1. BaIn<sub>2</sub>Pt (space group Cmcm): ML-r²SCAN predicted electronic band gap 0.00 eV